Machine-learning estimates, not calculations

estimated r²SCAN+rVV10 predicts that Pm-3m TmAu(111) on Fddd SrN6(113) (remark: this method failed a lab check: work of separation) has a work of separation of 1.29 J/m².

estimated r²SCAN+rVV10 predicts that P63/mmc MnAs(10-10) on P63/mmc SrAgP(0001) (remark: this method failed a lab check: work of separation) has a work of separation of 0.94 J/m².

estimated r²SCAN+rVV10 gives Pm-3m PrB6(111) on Pm-3m NbO(100) a work of separation of 2.91 J/m².

estimated r²SCAN+rVV10 predicts that the cubic ScAl3(111)/tetragonal Sr2Nb5O9(001) interface has a work of separation of 1.38 J/m².

estimated r²SCAN+rVV10 gives the cubic Cu(110)/tetragonal NiF2(110) interface (remark: this method failed a lab check: work of separation) a work of separation of 0.99 J/m².

estimated r²SCAN+rVV10 gives the cubic NiMnSb(110)/orthorhombic CoB(001) interface a work of separation of 3.12 J/m².

estimated r²SCAN+rVV10 predicts that a Ce(111)/andalusite-type Al2SiO5(001) stack (remark: this method failed a lab check: a work of adhesion's change between two substrates) has a work of separation of 1.99 J/m².

estimated r²SCAN+rVV10 predicts that the cubic TbZn(100)/tetragonal Nb5Ge3(211) interface has a work of separation of 3.24 J/m².